Estimated by a model fitted to DFT

According to surrogate HSE06, tungsten replacing a gallium atom paired with the gallium vacancy in beta-Ga2O3 [C2/m] has a binding energy (positive if they attract) (between neutral defects) of 5.87 eV. At the estimated HSE06 level, the Na_i defect as a nearest neighbour of the O_N substitutional defect in wurtzite AlN shows a binding energy (positive if they attract) (Fermi level at the conduction band's bottom) of 1.28 eV. According to surrogate HSE06, the W_Hf-Li_i complex in monoclinic HfO2 has a complex binding energy, W_Hf(0) + Li_i(+1) → W_Hf–Li_i(+1) of 0.15 eV. At the ML-predicted HSE06 level, the V_Zr-Cu_i complex in monoclinic ZrO2 (remark: shallow levels aren't counted) shows a position of the +1/-1 level above the VBM of 1.46 eV. According to ML-estimated HSE06, Cd_La + V_La complex [-4] in La2O3 [P-3m1] (hexagonal) has an energy barrier for diffusion (excluding formation) of 1.42 eV. At the ML-HSE06 level, N at a site normally held by P paired with the C_Ga substitutional defect at nearest-neighbour distance in zinc-blende GaP [F-43m] shows a fixed-charge binding energy for C_Ga(+1) + N_P(0) → C_Ga–N_P(+1) of 0.14 eV. At the ML-HSE06 level, B on Ga's site next to interstitial F in zinc-blende GaAs [F-43m] shows a binding energy (Fermi level at the conduction band's bottom) of 0.08 eV. According to ML-r2SCAN, Cu_Ca + V_Ca complex in charge state -2 in fluorite CaF2 has an energy barrier for diffusion (excluding formation) of 1.87 eV. At the ML-estimated HSE06 level, Si(i) carrying total charge +2 in ZnO [P63mc] (wurtzite) shows a kinetic barrier to long-range diffusion of 1.06 eV. According to surrogate r2SCAN, Bi interstitial with charge +3 in C [Fd-3m] (diamond-cubic) has a migration barrier of 5.59 eV. According to ML-HSE06, a complex of Ge in place of one Mo atom and an O interstitial in 2H-MoS2 [P63/mmc] has an equilibrium binding energy at the valence band's top of 0.22 eV. At the ML-estimated HSE06 level, a complex of zirconium substituting for tungsten and a fluorine atom at an interstitial site in bulk 2H-WS2 (remark: shallow levels aren't counted) shows a ε(-1/-2) above the valence band maximum of 0.76 eV. At the ML-HSE06 level, the V_Si-Ni_i complex in silicon (remark: shallow levels aren't counted) shows a position of the -1/-2 level above the VBM of 0.97 eV. At the ML-r2SCAN level, the +3 state of interstitial Fe in SiC [P63mc] (4H) shows a migration barrier of 2.75 eV. According to ML-r2SCAN, Se_Nb–V_Nb pair in bcc Nb has an energy barrier for diffusion (excluding formation) of 1.15 eV. At the surrogate HSE06 level, a complex of a Na_Si substitution and Si on the N site in β-Si3N4 [P63/m] shows a binding energy of the pair in charge state +1 of 6.06 eV. At the ML-estimated r2SCAN level, interstitial Ag diffusion in HfZrO4 [Pc] (ordered ferroelectric, charge 0) shows a migration barrier of 1.18 eV. According to ML-predicted HSE06, the Ag_Ge-Mg_Ge complex in quartz-type GeO2 has a complex binding energy for total charge -5 of -2.69 eV. At the ML-estimated HSE06 level, W_Zn–V_Zn pair in the -1 charge state in zinc-blende ZnTe shows a rate-limiting migration barrier of 1.75 eV. According to surrogate HSE06, Be replacing a Zn atom next to interstitial F in crystalline InGaZnO4, with Ga and Zn ordered in rows (remark: shallow levels aren't counted) has a ε(+2/+1) referenced to the valence band edge of 0.1 eV. At the ML-estimated HSE06 level, Zr on Ti's site next to a vacancy of Ti in rutile (TiO2) shows a complex binding energy, Zr_Ti(0) + v_Ti(-4) → Zr_Ti–v_Ti(-4) of -0.05 eV. According to ML-predicted HSE06, interstitial Cd atoms [0] in MgO [Fm-3m] (rock-salt) has a migration barrier of 0.77 eV. At the ML-estimated r2SCAN level, mobile interstitial Ru, q = +2 in SiGe (ordered zinc-blende) shows a hopping barrier for long-range diffusion of 1.25 eV. At the ML-estimated HSE06 level, a single Li interstitial next to a single Nb atom replacing Ga in wurtzite GaN shows a binding energy when E_F lies at the conduction band's bottom of 0.27 eV. According to estimated HSE06, a complex of substitutional magnesium on the silicon sublattice and a hydrogen interstitial in ZrSiO4 [I41/amd] has a binding energy of the complex formed via Mg_Si(-2) + H_i(-1) → Mg_Si–H_i(-3) of -0.5 eV. At the estimated HSE06 level, a nearest-neighbor pair of interstitial K and Li in place of one Ge atom in germanium shows a complex binding energy for total charge -2 of 1.07 eV. According to ML-predicted HSE06, a nearest-neighbor pair of indium in place of one yttrium atom and substitutional iron on the yttrium sublattice in cubic Y2O3 [Ia-3] has a binding energy (positive if they attract) (Fe_Y(+2) + In_Y(0) → Fe_Y–In_Y(+2)) of 0.2 eV. At the ML-predicted HSE06 level, Br_int in the -1 charge state in cuprite Cu2O shows a migration enthalpy of 0.28 eV. According to estimated HSE06, Mg occupying one Sn site in the first coordination shell of the O vacancy in rutile SnO2 [P42/mnm] (remark: shallow levels aren't counted) has a transition level above valence band (+1/0) of 0.57 eV. At the surrogate HSE06 level, P on O's site next to Ti on Al's site in sapphire (Al2O3) shows a binding energy (positive if they attract) (P_O(-1) + Ti_Al(-1) → P_O–Ti_Al(-2)) of -0.2 eV. According to ML-estimated HSE06, a Cu interstitial beside Ag replacing a B atom in h-BN [P63/mmc] has a binding energy (positive if they attract) (Ag_B(-2) + Cu_i(+1) → Ag_B–Cu_i(-1)) of 3.4 eV. According to ML-predicted HSE06, Ti on Zn's site next to a vacancy of Zn in zinc-blende ZnSe has a binding energy of the -1 complex of 0.92 eV.